Estimates, from a fitted model

# ML-estimated formation enthalpy [eV/atom]; ML-estimated melting point [K]; ML-estimated thermal conductivity [W m⁻¹ K⁻¹]; ML-estimated volume per atom [Å^3]; ML-estimated highest optical phonon frequency [cm^-1]
SnFeF7 | -2.60 887 3.81 13.75 650
PdCl$_4$ | -0.41 386 3.26 24.2 427
Ga$_2$Ni | -0.34 1051 73 14.82 225
LaAl$_{11}$ | -0.20 1182 38.3 18.68 355
Cs$_2$AgCeBr$_6$ | -1.89 941 0.434 36.6 177
SrNaPO$_4$ | -3.00 1581 2.03 12.79 1092
BrFeH2 | -0.29 590 3.56 13.29 1929
Sc$_2$Bi$_2$Cl$_2$O$_5$ | -2.42 1414 1.70 16.47 657
HfAu | -0.59 2119 36.9 19.07 147
Cs$_2$LiCeCl$_6$ | -2.49 987 0.70 30.7 285
AuSi$_2$ | -0.03 1078 16.2 17.73 435
Ba$_{14}$Si$_{19}$ | -0.52 1340 1.20 30.3 432
R-3 TiCuO3 | -2.32 1700 3.89 10.61 741
Li$_2$TiSe$_3$ | -1.33 1118 0.99 19.17 356
SrTiMoO6 | -2.80 1636 2.68 13.41 909
Fe$_{0.1982}$O$_{1.9009}$Zr$_{0.8018}$ | -3.37 2105 3.32 11.68 764
P63/mmc NbAl0.63Cu1.37 | -0.24 1490 15.8 14.34 392
KYb$_3$AgF$_{11}$ | -3.72 1338 1.68 13.69 512
TePd$_2$Cl$_6$ | -0.63 633 1.91 25.0 334
I4/mcm Ta$_5$Al$_3$ | -0.27 2214 15.0 16.90 440
P2$_1$/c DyBMoO$_6$ | -2.78 1514 2.93 11.78 1287
Y3Si2 | -0.85 2130 2.50 24.0 308
Ga$_6$I$_{11}$ | -0.61 585 1.41 39.7 270
Ce$_2$Mo$_2$O$_7$ | -2.92 1980 3.46 12.76 721